Surrogate-model predictions

{"compound": "cubic Y2O3", "system": "substitutional La on the Y site paired with substitutional C on the O site at nearest-neighbour distance", "method": "estimated HSE06", "energy released by the reaction C_O(+1) + La_Y(0) → C_O–La_Y(+1) [eV]": 0.36}
{"compound": "beta-Si3N4", "system": "substitutional Cd on the Si site and Ag substituting for Si side by side", "method": "estimated HSE06", "binding energy of the pair in charge state -3 [eV]": -0.48}
{"compound": "Si-I", "system": "complex of Pd substituting for Si and an extra, interstitial O atom", "method": "estimated HSE06", "remark": "shallow levels aren't counted", "transition level below conduction band (0/-1) [eV]": 0.2}
{"compound": "InP", "space_group": "F-43m", "system": "+2 state of Ar_i, zinc-blende", "method": "estimated r2SCAN", "migration barrier [eV]": 1.39}
{"compound": "InGaZnO4", "space_group": "P2/m", "system": "Lu in place of one In atom next to an Y_Zn substitution, an ordered alloy", "method": "ML-estimated HSE06", "energy gain upon Lu_In(0) + Y_Zn(+1) → Lu_In–Y_Zn(+1) [eV]": 0.09}
{"compound": "cubic GaAs", "system": "P replacing an As atom next to a vacant Ga site", "method": "ML-predicted HSE06", "binding energy associated with P_As(0) + v_Ga(-1) → P_As–v_Ga(-1) [eV]": 0.35}
{"compound": "rock-salt MgO", "system": "aluminum replacing a magnesium atom paired with tellurium substituting for oxygen", "method": "ML-predicted HSE06", "remark": "shallow levels aren't counted", "transition level above valence band (+5/+3) [eV]": 0.14}
{"compound": "2H-WSe2", "space_group": "P63/mmc", "system": "As at a site normally held by Se in the first coordination shell of substitutional Ta on the W site", "method": "surrogate HSE06", "binding energy when E_F lies at the valence band's top [eV]": 0.22}